Calculated results with some random noise added

We ran approximate HSE06 on the F_O-V_O complex in quartz (SiO2) [P3221] and found that its binding energy (positive if they attract) (F_O(-1) + v_O(0) → F_O–v_O(-1)) is 0.06 eV.
We ran approximate HSE06 on substitutional B on the Al sublattice next to B replacing an Al atom in w-AlN and found that its transition level below conduction band (+1/0) is 4.81 eV.
When substitutional Cl on the O sublattice paired with Li at a Ga site in β-Ga2O3 is calculated with approximate HSE06 (remark: the host may rearrange around Cl_O–Li_Ga(+2)), the charge transition level (+2/+1) below the conduction band minimum is 3.43 eV.
When the P_Si-C_i complex in 4H-SiC [P63mc] is calculated with approximate HSE06, the fixed-charge binding energy for P_Si(+1) + C_i(+1) → P_Si–C_i(+2) is -0.71 eV.
When vacancy-mediated Cu diffusion in ZnS [F-43m] (zinc-blende, on Zn's site, paired with a vacancy of Zn, charge -3) is calculated with approximate r2SCAN (remark: The guest and the vacancy have formal charges of one sign, so they may repel, and be kept together only by the definition), the hopping barrier for long-range diffusion (in all three dimensions) is 0.9 eV.
We ran approximate HSE06 on boron at a gallium site paired with a lithium atom at an interstitial site in zinc-blende GaAs and found that its neutral complex dissociation energy is 0.01 eV.
We ran approximate r2SCAN on Ge atom at an interstitial site, q = 0 in AlAs [F-43m] (zinc-blende) and found that its migration energy (in all three dimensions) is 0.62 eV.
We ran approximate HSE06 on the 1NN complex of Si on the B sublattice with an extra H atom between lattice sites in h-BN and found that its binding energy (positive if they attract) (between neutral defects) is 4.1 eV.
We ran approximate HSE06 on Au on Si's site next to interstitial C in silicon (remark: Au_Si–C_i(-1) can rearrange into a lower defect; Au_Si–C_i can rearrange into a lower defect) and found that its binding energy associated with Au_Si(-1) + C_i(0) → Au_Si–C_i(-1) is 1.57 eV.
When Mo interstitial in charge state +2 in wurtzite BeO (unpaired electrons: 2) is calculated with approximate r2SCAN, the diffusion barrier (within the (0 0 1) plane) is 2.27 eV.
We ran approximate HSE06 on the interstitial Co atom in charge state +2 in quartz-type GeO2 (unpaired electrons: 3) and found that its long-range migration barrier (along [0 0 1]) is 0.03 eV.
When the 1NN complex of the Cd_Ga substitutional defect with the As_N substitutional defect in wurtzite GaN is calculated with approximate HSE06 (remark: As_N–Cd_Ga can rearrange into a lower defect), the binding energy (positive if they attract) (As_N(0) + Cd_Ga(-1) → As_N–Cd_Ga(-1)) is -0.12 eV.